1. cubic Ti7Mn21P28Ru7W (Pn-3m): ML-r2SCAN ρ(300 K) 114 μΩ-cm
2. amorphous Al63Si37 oxide: ML-r2SCAN (remark: a learned potential made the glass) estimated electronic band gap taking tail states into account 4.4 eV
3. a-Si0.76Mg0.24O0.9N0.57: ML-r2SCAN (remark: a learned potential made the glass) static k value 7.3
4. amorphous Ge12Sb21Te67: ML-r2SCAN+D3 (remark: a learned potential made the glass) estimated gap without tail states 0.9 eV